Task: estimate the ML-HSE06 with spin-orbit coupling result for Cu2HgGeTe2S2 (C2, no. 5).
Answer: estimated band gap E_g 0.60 eV

Q: What does ML-DFT-HSE06 give for AlV2GaTe2Se2 (P1, no. 1)?
A: The estimated band gap E_g is 1.24 eV.

Task: estimate the ML-DFT-HSE06 result for Ca2Rb2CdBi2 (P21/c, no. 14).
Answer: estimated band gap E_g 0.81 eV

Task: estimate the ML-evGW0 result for KNa3Pa4O12 (Im-3, no. 204).
Answer: estimated band gap E_g 5.74 eV